Compound	Symmetry	Case	Functional	Ionization energy [eV]
tin diselenide (SnSe2)	P21/c, No. 14	(100) face, from the bulk band edges	ML-r2SCAN	6.09